# A fitted model's guesses for real and hypothetical materials (not first-principles results)

Calculations on double-layer TiVS₄ with ML-r2SCAN+rVV10 (remark: this method failed a lab check) yield a separation work of 0.345 J/m^2.

Calculations on glassy S₆₄Ge₁₈Sb₁₈ with ML-HSE06 hybrid DFT (remark: a learned potential made the glass) yield a predicted bandgap without tail states of 2.67 eV.

Calculations on hexagonal Zn(0001) on a rhombohedral B₆As(011̄2) substrate with ML-r2SCAN+rVV10 with HSE06 band edges (remark: this method failed a lab check) yield an n-type SBH of 1.46 eV.

Calculations on Lu8Fe2Pb2S2O15 (I-4) with ML-r2SCAN meta-GGA yield a predicted band gap Eg of 1.11 eV.

Calculations on tetragonal Ag₂ScY₃ (#123) with ML-HSE06 hybrid DFT yield a predicted band gap Eg of 0.00 eV.

Calculations on monoclinic Ir₂Al₆Ba₅O₁₈ (#4) with ML-r2SCAN meta-GGA yield a ΔHf of -2.81 eV per atom.

With ML-r2SCAN+rVV10 with HSE06 band edges, we obtain for a film of Pd(111) on rutile-type GeO₂(110) an n-type SBH of 0.92 eV.

With ML-HSE06 hybrid DFT, we obtain for a (001) slab of tetragonal ordered Mg₀.₅Hg₀.₅BeSe₂ (#121) (from the bulk band edges) an ionization potential (IP) of 6.16 eV.

With ML-r2SCAN+rVV10 with HSE06 band edges, we obtain for monolayer GaS on a Tl(101̄0) electrode (remark: this method failed a lab check) an n-type SBH of 0.36 eV.

With ML-HSE06 hybrid DFT, we obtain for substitutional Al on the Ge site (Al_Ge) in tetragonal CdGeAs₂ (cadmium germanium diarsenide) (#122) (remark: further charges may be stable) a (−/0) acceptor level above the valence band of 0.02 eV.

With ML-r2SCAN meta-GGA, we obtain for a dilute Al dopant in fcc gold a heat of solution ΔH_sol from the pure element of -0.82 eV.

Calculations on substitutional Pt on the Ga site (Pt_Ga) in orthorhombic AlGaO₃ (#33) with ML-HSE06 hybrid DFT (remark: further charges may be stable) yield a (0/+) donor level above the valence band of 3.12 eV.

Calculations on glassy Si₀.₇₇Zr₀.₂₃O₁.₁₉N₀.₅₄ with ML-r2SCAN meta-GGA (remark: a learned potential made the glass) yield a total dielectric constant (electronic + ionic) of 8.3.

With ML-r2SCAN with hybrid band edges, we obtain for the amorphous In₀.₆Si₀.₄O₁.₇–4H-SiC interface (remark: a learned potential made the glass; this method failed a lab check) a conduction-edge offset (barrier for electrons) of -1.14 eV.

With ML-HSE06 hybrid DFT, we obtain for a (011) slab of triclinic K₂In₂B₂As₄O₁₈H₂ (#2) (from the bulk band edges) an ionization potential (IP) of 8.47 eV.

Calculations on rhombohedral In₃O₄ (#160) with ML-PBE0 yield a ΔHf of -1.46 eV per atom.